Values estimated by a neural network for possibly hypothetical materials (not first-principles results).

[ML-r2SCAN+rVV10 shifted to the HSE06 gap] Na8As2S (C2/m): direct contribution to the absorption coefficient at 589 nm = 8.8 per μm